Estimates, from a fitted model

compound | ML-estimated fundamental gap [electronvolts]
NdAl3Cl12 is 6.34
KSnIBr2 is 2.23
Ce0.8Lu0.2IO is 2.76
Cs2Sn0.9In0.1I5.91 (No. 225) is 1.22
Li2ZnTe1.94SnS2.06 is 1.78
Sr3P1.8Sb1.2N7 is 3.06
AlTe0.9S0.1 (No. 194) is 1.91
TiCu2O4 is 2.01